{"formula": "Sr9Cu2Mg4O14", "sg": "C2/m", "xc": "ML-HSE06", "electronic permittivity": 3.46}
{"formula": "ordered Ba1.5Sr4.5Zn23(121) slab", "sg": "Imma", "xc": "ML-RPBE", "adsorption energy of Cl by RPBE [eV]": -2.12}
{"formula": "La0.49Hf0.4Si0.11O1.434N0.214 glass", "xc": "ML-r2SCAN", "remark": "a learned potential made the glass", "static dielectric constant": 21.4}
{"formula": "63.9SnO2–21.6SiO2–11.3BaO–3.1Ga2O3 glass (mol%)", "xc": "ML-r2SCAN", "remark": "a learned potential made the glass", "static dielectric constant": 11.8}
{"formula": "Rb2SiTe3O12(11-23) slab", "sg": "R-3m", "case": "from the bulk band edges", "xc": "ML-HSE06", "ionization energy [eV]": 7.34}
{"formula": "RuAu3(12-2) slab", "sg": "P21/m", "xc": "ML-r2SCAN", "surface energy [J/m2]": 0.98}
{"formula": "HfRhAu(102) slab", "sg": "P4/nmm", "xc": "ML-RPBE", "adsorption energy of H by RPBE [eV]": -0.40}
{"formula": "Pt(110)/trigonal BaI2(0001) contact", "xc": "ML-r2SCAN+rVV10 with HSE06 band edges", "remark": "this method failed a lab check", "electron barrier [eV]": 1.86}
{"formula": "Y6Zr6WO24(001) slab", "sg": "Pmmn", "xc": "an ML model of the study of adsorption in HSE06 (starting from r2SCAN's structures)", "adsorption energy of O by HSE06 [eV]": 2.83}
{"formula": "Pnma Ru4Si3(001) on Pbcn AlTaO4(010)", "xc": "ML-r2SCAN+rVV10", "remark": "this method failed a lab check", "work of separation [J/m²]": 1.31}
{"formula": "double perovskite Ba2CaTeO6", "case": "N at the O position (N_O), growth conditions most conducive to defect formation", "xc": "ML-r2SCAN with HSE06 band edges", "remark": "further charges may be stable", "formation energy with Fermi level in mid gap [eV]": 3.38}
{"formula": "NbSi3 on an a-ZrO2 substrate", "xc": "ML-r2SCAN", "remark": "a learned potential made the glass; this method failed a lab check", "effective work function [eV]": 3.93}
{"formula": "Fe2Ni9Rh", "sg": "P4/mmm", "case": "Fe_Rh + Rh_Fe antisite pair, charge: 0", "xc": "ML-r2SCAN", "energy to exchange two nearby atoms [eV]": -0.06}
{"formula": "amorphous Y59P31Si10", "xc": "ML-r2SCAN", "remark": "a learned potential made the glass", "formation energy [eV/atom]": -1.06}
{"formula": "SrMg2N2(131) slab", "sg": "C2/m", "xc": "ML-r2SCAN", "surface energy [J/m2]": 0.86}
{"formula": "barium manganese carbonate (BaMn(CO3)2)", "sg": "P-31c", "xc": "ML-r2SCAN+U", "remark": "without LO-TO splitting", "highest zone-center phonon frequency [cm-1]": 1420}
{"formula": "yttrium oxyfluoride (YOF)", "sg": "P4/nmm", "case": "(101) slab", "xc": "ML-r2SCAN", "ionization energy [eV]": 6.21}
{"formula": "K3BaSi8", "sg": "P6/mmm", "xc": "ML-PBEsol", "bulk modulus [GPa]": 37.9}
{"formula": "59.1SiO2–14.5Al2O3–11.3B2O3–15.1SrO glass (mol%)", "xc": "ML-r2SCAN+rVV10", "remark": "a learned potential made the glass", "density [g/cm³]": 2.61}
{"formula": "amorphous SiO2/HfO2 with an oxide layer of 75% B and 25% Tc", "xc": "ML-r2SCAN", "remark": "a learned potential made the glass; this method failed a lab check; the HfO2 is largely crystalline", "threshold shift [V]": -0.252}
{"formula": "Zr0.73Mg0.15Sr0.12O1.368N0.241 glass", "xc": "ML-r2SCAN+rVV10", "remark": "a learned potential made the glass", "density [g/cm³]": 5.07}
{"formula": "BiU2S6(1-10) slab", "sg": "P-1", "xc": "ML-r2SCAN+rVV10", "ionization energy [eV]": 5.37}
{"formula": "MnTaWRh", "sg": "P4mm", "xc": "ML-r2SCAN", "plasma frequency [eV]": 3.71}
{"formula": "Re(0001) coating on Al-ended LiAlO2(101) (γ-LiAlO2 structure)", "xc": "ML-r2SCAN+rVV10", "remark": "this method failed a lab check", "work of separation [J/m²]": 1.73}
{"formula": "BiScO3/LaAl0.5Y0.5O3 on Ba0.5Sr0.5TiO3(001)", "xc": "an ML model of a dielectric-dependent hybrid with spin–orbit coupling", "remark": "this method failed a lab check", "hole barrier from the first layer into the second [eV]": 0.99}
{"formula": "ordered LaGa0.5In0.5", "sg": "Fm-3m", "xc": "ML-r2SCAN", "phonon-limited resistivity at 300 K [μΩ cm]": 60}
{"formula": "LiZnCu3Ge3S9(102) slab", "sg": "P4/nmm", "xc": "ML-r2SCAN", "ionization energy [eV]": 5.20}
{"formula": "C26H19N3O6", "sg": "C2", "case": "neutral O vacancy, O-rich", "xc": "ML-r2SCAN", "formation energy [eV]": 1.82}
{"formula": "75SiO2–20Ta2O5–5Sc2O3 glass (mol%)", "xc": "ML-HSE06", "remark": "a learned potential made the glass", "predicted gap with tail states [eV]": 5.14}
{"formula": "CaBa23O24", "sg": "Cmmm", "xc": "ML-HSE06", "formation energy [eV/atom]": -2.54}
{"formula": "GdPoSbO2", "sg": "I4/mmm", "case": "neutral vacancy on the O sublattice (V_O), μ_O at the O-rich limit", "xc": "ML-r2SCAN", "formation energy [eV]": 4.94}
{"formula": "RuGa/AlGaAs2(001) interface", "xc": "ML-r2SCAN", "interface energy [J/m²]": 0.88}